These calculated values have been blurred a little, so none is exact

| Crystal | Space group | System | Functional | Remark | Result |
|---|---|---|---|---|---|
| 4H-SiC | P63mc, #186 | pair made of O incorporated on the C sublattice and a missing Si atom | approximate HSE06 | v_Si can rearrange into a lower defect | binding energy (positive if they attract) (O_C(0) + v_Si(-1) → O_C–v_Si(-1)) 5.36 eV |
| c-Si | - | pair made of a substitutional Al atom and a substitutional S atom | approximate HSE06 | - | binding energy (positive if they attract) (Al_Si(-1) + S_Si(+2) → Al_Si–S_Si(+1)) 1.42 eV |
| quartz (SiO2) | P3221, #154 | pair made of Mg incorporated on the Si sublattice and Mg incorporated on the Si sublattice | approximate HSE06 | Mg_Si–Mg_Si can rearrange into a lower defect; the host may rearrange around Mg_Si(0) | binding energy (positive if they attract) (between neutral defects) 4.13 eV |
| HfO2 | Pca21, #29 | pair made of La incorporated on the Hf sublattice and a H interstitial | approximate HSE06 | - | binding energy (positive if they attract) (between neutral defects) 4.71 eV |
| wurtzite AlN | - | pair made of Ca incorporated on the Al sublattice and a missing Al atom | approximate HSE06 | Ca_Al–v_Al can rearrange into a lower defect; v_Al can rearrange into a lower defect | binding energy (positive if they attract) (Fermi level at mid-gap) 0.01 eV |